Formula & Space group & System & Theory & Predicted gap at face [eV] \\
\hline
CrFeO4F & P4/nmm & (111) surface & ML-r2SCAN+U & 1.63 \\